Estimated by a model fitted to DFT

## monoclinic HfO2, complex of an extra, interstitial Co atom and an extra, interstitial H atom
ML-HSE06 results
defect-pair binding energy for Co_i(0) + H_i(-1) → Co_i–H_i(-1): 0.36 eV